formula, symmetry, functional, result
MgGa2TeS6, #15, "ML-r²SCAN+rVV10, quasi-harmonic to first order", mean linear thermal expansion at 300 K by r2SCAN 10 10⁻⁶/K
Fe3In, #225, "ML-r²SCAN, quasi-harmonic to first order", mean linear thermal expansion at 300 K by r2SCAN 17 10⁻⁶/K
La4GeTe4, #64, "ML-r²SCAN+rVV10, quasi-harmonic to first order", mean linear thermal expansion at 300 K by r2SCAN 11 10⁻⁶/K
ScFe2P3O12, C2, "ML-r²SCAN, quasi-harmonic to first order", mean linear thermal expansion at 300 K by r2SCAN 3 10⁻⁶/K
BiWSbO6, #5, ML-r2SCAN, mean linear thermal expansion at 300 K 9 ppm/K
chalcopyrite lithium aluminum telluride, -, ML-r²SCAN+rVV10, mean linear thermal expansion at 300 K 10 ppm/K
Sc4MnZn, #15, "ML-r²SCAN, quasi-harmonic to first order", mean linear thermal expansion at 300 K by r2SCAN 13 10⁻⁶/K
Co3Ni2Pt, #65, "ML-r²SCAN, quasi-harmonic to first order", mean linear thermal expansion at 300 K by r2SCAN 12 10⁻⁶/K
Zr2TaVN4, #162, "ML-r²SCAN, quasi-harmonic to first order", mean linear thermal expansion at 300 K by r2SCAN 7 10⁻⁶/K
AlNi3Si8, #221, ML-r2SCAN, mean linear thermal expansion at 300 K 9 ppm/K
TaMoRe2, #225, ML-r2SCAN, mean linear thermal expansion at 300 K 5 ppm/K
RaCaSiO4, #18, "ML-r²SCAN, quasi-harmonic to first order", mean linear thermal expansion at 300 K by r2SCAN 12 10⁻⁶/K
Ba2GeO4, Pnma, "ML-r²SCAN, quasi-harmonic to first order", mean linear thermal expansion at 300 K by r2SCAN 15 10⁻⁶/K
Tm6Cu16Al7, #225, "ML-r²SCAN, quasi-harmonic to first order", mean linear thermal expansion at 300 K by r2SCAN 13 10⁻⁶/K
Sc14Al3Zn13Te4Rh4, #160, "ML-r²SCAN, quasi-harmonic to first order", mean linear thermal expansion at 300 K by r2SCAN 13 10⁻⁶/K
SrRu4O12, #10, "ML-r²SCAN, quasi-harmonic to first order", mean linear thermal expansion at 300 K by r2SCAN 7 10⁻⁶/K